Machine-learned estimates follow: all values approximate what the named method would give, and none is a calculation or measurement. Some random noise has been added.

We report the ML-r2SCAN+rVV10 work of separation for the Au(001)/IrSi(011) (MnP structure) interface with 1.4e15 atoms/cm² of B (remark: this method has passed no lab check, and failed one on pairs that react) as 1.9 J m⁻².
The ML-r2SCAN+rVV10 result for the relaxed work of separation (cost per unit area of detaching the film, with the impurity on the more favourable face) of the Ag(111)-on-ReB2(11-20) (rhenium diboride structure) interface carrying B at a dose of 9.4e14 cm^-2 (remark: this method has passed no lab check, and failed one on pairs that react) is 2.1 J m⁻².
[ML-r2SCAN+rVV10] The relaxed interfacial work of separation for TiN(001) (rock salt structure) covered first with 6.2 atoms of Cl per square nanometre and then with Ag(001) (remark: this method has passed no lab check, and failed one on pairs that react) is 1.07 J m⁻².
For the energy of segregation (dopant at the optimal interface site minus dopant in the semiconductor) for the S interstitial at the interface of Ca on Si(110) (remark: an idealized interface), the ML-r2SCAN value is -5.75 eV.
Based on ML-HSE06, the association energy (neutral defects, positive if bound) for a substitutional lithium impurity at the silicon site adjacent to the vanadium interstitial in zinc-blende Si0.5Ge0.5 (#216, long-range-ordered alloy) is estimated at about 2.8 eV.
